Estimates, from a fitted model

For each compound: ML-estimated lattice contribution to the thermal conductivity [W/(m K)]; ML-estimated formation enthalpy [eV/at.]
Bi2Te0.41Se2.59: 1.1 -0.27
Gd2N2Pb: 3.8 -1.30
As2Cd2Yb: 2.4 -0.66
CaTbGa3As2Pd4: 1.7 -0.83
GeMn9: 6.5 -0.11
AlMgP: 6.4 -0.55
Cs3Hf2I9: 0.43 -1.44
YNbCo2Sb2: 6.2 -0.67
Cu0.01La0.8Bi1.2Te2S: 0.77 -0.91
NdNi0.648Pd0.072Bi2.14: 1.3 -0.65
BaSbSr: 1.5 -1.04
LiOsSr4: 1.4 0.01
GaS3Sb: 1.6 -0.57
RuGe0.1P2Te0.9 (Im-3, no. 204): 5.6 -0.41
Rb2B2S5: 0.9 -0.93
HfPt2Sb2Te: 2.7 -0.80